According to ML-r2SCAN, tetragonal Ti4RhFe3 (P4/mmm) has a bulk modulus K of 165 GPa.
At the ML-r2SCAN+rVV10 level, V(110) deposited on Li2O(111) (antifluorite type) (remark: this method failed a lab check) shows an interfacial work of separation of 0.81 J/m2.
At the ML-r2SCAN with HSE06 band edges level, the Ti3Rh5/GaN(0001) interface (remark: this method failed a lab check) shows an n-SBH of 0.86 eV.
According to ML-r2SCAN with HSE06 band edges, the Mo3Ga/In2AsP(001) interface (remark: this method failed a lab check) has an n-SBH of -0.01 eV.